Predictions of a model fitted to DFT for materials that may not exist (not first-principles results).

amorphous HfZrTiSiON (20.4 at.% Hf, 7.4 at.% Zr, 5.9 at.% Ti, 3.3 at.% Si, 40.9 at.% O and 22 at.% N)
functional: ML-DFT-r2SCAN
remark: a learned potential made the glass
low-frequency dielectric constant: 23.8

Zn$_{8}$Se$_{7}$Te [F-43m, No. 216]
functional: ML-DFT-r2SCAN
α$_{V}$/3 at 300 K: 8.2 ppm/°C

Sr2BiIn3S8 [C2/m]
functional: ML-DFT-r2SCAN
modulus of rigidity (G): 19.1 GPa

GdMnBi2 [P4/nmm]
functional: ML-DFT-r2SCAN
modulus of rigidity (G): 30.0 GPa

AcPSe [Pna21]
functional: ML-r2SCAN+rVV10
B$_{0}$: 62 GPa

P4/nmm BiOCl(001) on Fm-3m SrSe(100)
functional: ML-r2SCAN+rVV10 with HSE06 band edges
valence band offset (film relative to the substrate): -3.06 eV

Gd$_{2}$Ti$_{2}$O$_{7}$ (gadolinium titanate) [C2/m, No. 12], (0 1 0)-oriented surface, from the bulk band edges
functional: ML-DFT-HSE06
ionisation energy: 6.40 eV

CuGa$_{2}$VTe$_{2}$ [I-4m2, No. 119], (0 0 1)-oriented surface
functional: ML-DFT-r2SCAN
ionisation energy: 4.58 eV

Mg$_{3}$Ti$_{2}$O$_{7}$ [I4/mmm, No. 139], Zn$_\text{Mg}$, in the growth regime where the defect forms most readily
functional: ML-r2SCAN with HSE06 band edges
remark: further charges may be stable
ΔH$_{f}$ (E$_{F}$ = E$_{VBM}$ + E$_{g}$/2): 0.26 eV

RuAl (110)/B-terminated CuAl2-structured Mo$_{2}$B (001)
functional: ML-r2SCAN+rVV10
remark: this method failed a lab check
reversible work per unit area to separate the interface into two free surfaces: 4.54 J m-2

H-terminated diamond (111) covered by HfNi$_{2}$Ga
functional: ML-DFT-r2SCAN
areal energy density of the interface: 0.41 J m-2

Al$_{7}$C$_{3}$P$_{3}$ [P6$_{3}$mc, No. 186], neutral V$_\text{Al}$, Al-rich limit
functional: ML-DFT-r2SCAN
formation energy: 2.57 eV